Machine-learning estimates for known or invented materials

When interstitial arsenic in SrAsF$_{7}$ (P$\bar{1}$, no. 2) is calculated with ML-r2SCAN with HSE06 band edges (remark: further charges may be stable), the ε(+1/0) − E$_{v}$ is 4.52 eV.
When tungsten on the vanadium site in AlVO$_{4}$ (aluminum vanadate) (I$\bar{4}$, no. 82) is calculated with ML-r2SCAN with HSE06 band edges (remark: further charges may be stable), the ε(+1/0) − E$_{v}$ is 3.87 eV.
When arsenic on the sulfur site in KRbS (Pnma, no. 62) is calculated with ML-HSE06 (remark: further charges may be stable), the ε(+1/0) − E$_{v}$ is 0.78 eV.
We ran ML-HSE06 on nitrogen on the oxygen site in SnBe$_{6}$Ge$_{2}$O$_{12}$ (P312, no. 149) (remark: further charges may be stable) and found that its ε(+1/0) − E$_{v}$ is 0.93 eV.
When Sn on In's site in ZnInGaO4 (Cmcm) is calculated with ML-HSE06 (remark: further charges may be stable), the ε(+1/0) − E$_{v}$ is 2.72 eV.
We ran ML-HSE06 on phosphorus on the silicon site in ZnMgSi$_{2}$N$_{4}$ (I$\bar{4}$, no. 82) (remark: further charges may be stable) and found that its ε(+1/0) − E$_{v}$ is 4.54 eV.
When chlorine on the sulfur site in InAsS$_{4}$ (I$\bar{4}$, no. 82) is calculated with ML-r2SCAN+rVV10 with HSE06 band edges (remark: further charges may be stable), the ε(+1/0) − E$_{v}$ is 1.42 eV.
When phosphorus on the aluminum site in AlIn$_{3}$P$_{4}$ (P2$_{1}$, no. 4) is calculated with ML-r2SCAN with HSE06 band edges (remark: further charges may be stable), the ε(+1/0) − E$_{v}$ is 1.18 eV.
We ran ML-r2SCAN with HSE06 band edges on Te on O's site in Al2Si2O7 (C2/m) (remark: further charges may be stable) and found that its ε(+1/0) − E$_{v}$ is 2.57 eV.
When Al on Zn's site in CuZnAlSe3 (Cm) is calculated with ML-r2SCAN with HSE06 band edges (remark: further charges may be stable), the ε(+1/0) − E$_{v}$ is 1.75 eV.
We ran ML-HSE06 on a vacant arsenic site in K$_{3}$BAs$_{2}$ (P4$_{2}$/mnm, no. 136) (remark: further charges may be stable) and found that its ε(+1/0) − E$_{v}$ is 1.60 eV.
When interstitial calcium in MgCa$_{3}$S$_{4}$ (Cmmm, no. 65) is calculated with ML-r2SCAN with HSE06 band edges (remark: further charges may be stable), the ε(+1/0) − E$_{v}$ is 3.52 eV.
When interstitial oxygen in PbAl$_{2}$O$_{4}$ (lead aluminate) (P2$_{1}$, no. 4) is calculated with ML-HSE06 (remark: further charges may be stable), the ε(+1/0) − E$_{v}$ is 0.75 eV.
When titanium on the aluminum site in Al$_{2}$Ca$_{3}$As$_{4}$ (C2/c, no. 15) is calculated with ML-r2SCAN with HSE06 band edges (remark: further charges may be stable), the ε(+1/0) − E$_{v}$ is 0.67 eV.
We ran ML-r2SCAN with HSE06 band edges on Sn vacancy in SnTiO4 (P3c1) (remark: further charges may be stable) and found that its ε(+1/0) − E$_{v}$ is 1.35 eV.
We ran ML-HSE06 on Ti vacancy in Ba5HfTi4O15 (Cmm2) (remark: further charges may be stable) and found that its ε(+1/0) − E$_{v}$ is 0.80 eV.